Surrogate-model predictions

With ML-HSE06, we obtain for a complex of Sn at an Al site and Ta at an Al site in wurtzite AlN (remark: shallow levels aren't counted) a thermodynamic charge transition level (+2/+1) from the valence band of 3.27 eV.